Surrogate-model predictions

Within ML-estimated r2SCAN+rVV10, a Nb (100) (Im3̄m)/PtIn₂ (111) (Fm3̄m) junction is found to have a work of separation (WoS) of 2.55 J m-2.
Within ML-estimated r2SCAN+rVV10, an AuSn₄ (001) (Ccce)/TmIn₃ (110) (Pm3̄m) junction is found to have a work of separation (WoS) of 1.5 J m-2.